fluorite-type BaF2 (111)–Ta (110) interface / ML-r2SCAN+rVV10 with HSE06 band edges / φBn 2.36 eV
orthorhombic perovskite-type NaTaO3 (001)–V (110) interface / ML-r2SCAN+rVV10 with HSE06 band edges / φBn 0.03 eV
olivine-type Mg2SiO4 (100)–TiN (001) interface / ML-r2SCAN+rVV10 with HSE06 band edges / φBn 2.12 eV
SrO-terminated cubic perovskite-type SrTiO3 (001)–Ag (111) interface / ML-r2SCAN+rVV10 with HSE06 band edges / φBn 1.64 eV
ZrO2-terminated cubic perovskite-type BaZrO3 (001)–Li (110) interface / ML-r2SCAN+rVV10 with HSE06 band edges / φBn 0.18 eV
spinel-type ZnAl2O4 (001)–Ag (111) interface / ML-r2SCAN+rVV10 with HSE06 band edges / φBn 2.54 eV
lithium metasilicate-type Li2SiO3 (100)–Sr (111) interface / ML-r2SCAN+rVV10 with HSE06 band edges / φBn 1.32 eV
spinel-type ZnAl2O4 (001)–Rh (111) interface / ML-r2SCAN+rVV10 with HSE06 band edges / φBn 2.96 eV
Nb(110) on LaPO4(010) (monazite structure) / ML-r2SCAN+rVV10 with HSE06 band edges / φBn 2.78 eV
scheelite-type LiYF4 (101)–Cu (111) interface / ML-r2SCAN+rVV10 with HSE06 band edges / φBn 4.34 eV
ZrO2 (110) (polar orthorhombic hafnia type)–W (110) interface / ML-r2SCAN+rVV10 with HSE06 band edges / φBn 1.67 eV
TiN(001) on CaZrO3(001) (orthorhombic perovskite structure) / ML-r2SCAN+rVV10 with HSE06 band edges / φBn 1.17 eV
ilmenite-type MgTiO3 (10−14)–Ni (001) interface / ML-r2SCAN+rVV10 with HSE06 band edges / φBn 1.23 eV
bismite-type Bi2O3 (010)–Ga (010) interface / ML-r2SCAN+rVV10 with HSE06 band edges / φBn 1.09 eV
lithium niobate-type LiTaO3 (11−20)–Pt (001) interface / ML-r2SCAN+rVV10 with HSE06 band edges / φBn 2.04 eV
rock salt-type KBr (110)–Pb (111) interface / ML-r2SCAN+rVV10 with HSE06 band edges / φBn 2.38 eV
trigonal boria-type B2O3 (01−11)–Ir (111) interface / ML-r2SCAN+rVV10 with HSE06 band edges / φBn 4.02 eV
rock salt-type KBr (110)–In (101) interface / ML-r2SCAN+rVV10 with HSE06 band edges / φBn 2.18 eV
Cr(110) on BP(110) (zinc blende structure) / ML-r2SCAN+rVV10 with HSE06 band edges / φBn 1.21 eV
SiO2 (101) (α-cristobalite type)–Ag (001) interface / ML-r2SCAN+rVV10 with HSE06 band edges / φBn 3.43 eV
fluorite-type PbF2 (111)–Ni (111) interface / ML-r2SCAN+rVV10 with HSE06 band edges / φBn 2.38 eV
rhombohedral perovskite-type LaAlO3 (10−10)–Sn (100) interface / ML-r2SCAN+rVV10 with HSE06 band edges / φBn 1.58 eV
wurtzite-type AlN (10−10)–CuAu (101) interface / ML-r2SCAN+rVV10 with HSE06 band edges / φBn 3.32 eV
Ir(111) on PbF2(111) (fluorite structure) / ML-r2SCAN+rVV10 with HSE06 band edges / φBn 2.92 eV